Estimates, from a fitted model

I3In0.08Rh0.92 features an ML-estimated transverse sound velocity of 1.3 km·s⁻¹.